Machine-learning estimates, not calculations

AlAs(110)/LaOF(100) stack
functional: estimated r2SCAN+rVV10
W$_{sep}$: 1.8 J/m^2

ScSb(100)/TiW(100) [bcc (100)] stack
functional: estimated r2SCAN+rVV10
W$_{sep}$: 2.1 J/m^2